Calculated results with some random noise added

Crystal & Space group & Case & Theory & Remark & Result \\
\hline
monoclinic hafnium(IV) oxide & - & Ti–Sn complex (Ti(Hf)–Sn(Hf)) & approximate hybrid DFT (HSE06) & - & pairing energy ((Sn(Hf)-Ti(Hf))⁺ formed from Sn(Hf)⁰ + Ti(Hf)⁺, positive = bound) 0.52 eV \\
diamond-cubic germanium & Fd3̄m, cubic & O–H complex (Oᵢ–Hᵢ) & approximate hybrid DFT (HSE06) & - & pairing energy (neutral defects, positive = bound) 0.75 eV \\
2H-aluminium nitride & - & Ti–O complex (Ti(Al)–O(N)) & approximate hybrid DFT (HSE06) & - & pairing energy ((O(N)-Ti(Al))⁻ formed from O(N)⁰ + Ti(Al)⁻, positive = bound) 1.36 eV \\
zinc-blende SiGe & - & Sn–B complex (Sn(Ge)–B(Si)), ordered alloy structure & approximate hybrid DFT (HSE06) & B_Si–Sn_Ge(-1) can rearrange into a lower defect; B_Si(-1) can rearrange into a lower defect; Sn_Ge(0) can rearrange into a lower defect & pairing energy (Fermi energy at the conduction band edge, positive = bound) 0.09 eV \\
ZnO & P63mc & Br migration by the interstitial mechanism, wurtzite, charge +1 & approximate DFT (r2SCAN) & In r2SCAN a form with the displaced host atom further from the guest, or the host further rearranged, lies up to 0.2 eV below the lowest compact form & E_m in the (0 0 1) plane 0.42 eV \\
alpha-aluminum(III) oxide & R3̄c, rhombohedral & N–C complex (N(O)–C(Al)) & approximate hybrid DFT (HSE06) & C_Al–N_O(+4) has rearranged away from the named sites & (4+/0) thermodynamic transition level above the valence band edge 1.3 eV \\
hafnon (hafnium(IV) silicate) & - & vacancy–P complex (V(O)–P(Si)) & approximate hybrid DFT (HSE06) & - & pairing energy (neutral defects, positive = bound) 2.11 eV \\
4H-SiC & P63mc & N on C's site next to Si on C's site & approximate hybrid DFT (HSE06) & - & pairing energy ((N(C)-Si(C))⁻ formed from N(C)⁺ + Si(C)⁰ + 2 e⁻, positive = bound) 0.25 eV \\
h-boron nitride & - & vacancy–Be complex (V(N)–Be(B)) & approximate hybrid DFT (HSE06) & - & (0/-) thermodynamic transition level above the valence band edge 4.15 eV \\
zinc-blende ZnTe & F4̄3m, cubic & Ta diffusing interstitially, 1+ charge state, unpaired electrons: 2 & approximate DFT (r2SCAN) & The search reached its limit of time before it had tried every likely hop, so a lower path is likelier than usual & migration barrier for 3D diffusion 1.21 eV \\
α-quartz silicon(IV) oxide & - & H–N complex (Hᵢ–N(O)) & approximate hybrid DFT (HSE06) & N_O–H_i(-2) is lower with its parts further apart & (0/2-) thermodynamic transition level above the valence band edge 7.01 eV \\
orthorhombic yttrium(III) fluoride & Pnma, orthorhombic & N diffusing interstitially, 3- charge state & approximate hybrid DFT (HSE06) & r2SCAN's barrier changed by +0.31 eV from the smaller supercell to the larger, so it may not be converged in the cell's size & energy barrier for migration along [0 0 1] 1.35 eV \\
monoclinic zirconium(IV) oxide & P2₁/c, monoclinic & H–Sr complex (Hᵢ–Sr(Zr)) & approximate hybrid DFT (HSE06) & the host may rearrange around Sr_Zr–H_i(+2); a lower state of Sr_Zr–H_i(+2) may be missing; the host may rearrange around Sr_Zr(0) & pairing energy ((Sr(Zr)-Hᵢ)²⁺ formed from Sr(Zr)⁰ + Hᵢ⁺ + h⁺, positive = bound) 0.5 eV \\
beta-gallium sesquioxide & - & Zr–Li complex (Zr(Ga)–Li(Ga)) & approximate hybrid DFT (HSE06) & - & pairing energy (Fermi level at the host's own trapped hole's level, positive = bound) -0.11 eV \\
C-type yttrium sesquioxide & - & O vacancy & approximate hybrid DFT (HSE06) & - & (2+/+) thermodynamic transition level above the valence band edge 3.15 eV \\
InGaAs2 & P-4m2 & Pt migration by the interstitial mechanism, ordered zinc-blende, charge +1, unpaired electrons: 1 & approximate DFT (r2SCAN) & The search reached its limit of time before it had tried every likely hop, so a lower path is likelier than usual & E_m (along [1 1̄ 0] and possibly other directions) 0.95 eV \\
bulk 2H-tungsten(IV) selenide & P6₃/mmc, hexagonal & O diffusing interstitially, neutral charge state & approximate DFT (r2SCAN) & - & E_m in the (0 0 1) plane 1.69 eV \\
tetragonal SrTiO3 & I4/mcm & Nb on Ti's site next to a vacancy of Sr & approximate hybrid DFT (HSE06) & sensitive to the host's soft mode; the perfect host can distort, which the reference lacks; the host may rearrange around Nb_Ti–v_Sr(+2); a lower state of Nb_Ti–v_Sr(+2) may be missing & (2+/-) thermodynamic transition level above the valence band edge 0.79 eV \\
diamond cubic Si & Fd-3m & Se on Si's site next to a vacancy of Si & approximate hybrid DFT (HSE06) & - & pairing energy (Fermi energy at mid-gap, positive = bound) 2.39 eV \\
zinc-blende GaAs & F-43m & Ga on As's site next to Si on As's site & approximate hybrid DFT (HSE06) & - & pairing energy (neutral defects, positive = bound) 0.53 eV \\
rhombohedral lanthanum aluminium oxide & - & Sr–Si complex (Sr(La)–Si(Al)) & approximate hybrid DFT (HSE06) & - & pairing energy (neutral defects, positive = bound) 5.48 eV \\
HfZrO4 & Pc & Ta on Hf's site next to Y on Hf's site, an ordered alloy & approximate hybrid DFT (HSE06) & - & pairing energy (neutral defects, positive = bound) 4.33 eV \\
rock-salt titanium(III) nitride & Fm3̄m, cubic & migration of the Nb(Ti)–V(Ti) pair & approximate DFT (r2SCAN) & - & migration barrier for 3D diffusion 4.76 eV \\
ordered crystalline indium gallium zinc oxide & P2/m, monoclinic & Co diffusing interstitially, 2+ charge state, unpaired electrons: 3 & approximate DFT (r2SCAN) & - & energy barrier for migration along [0 1 0] 0.9 eV \\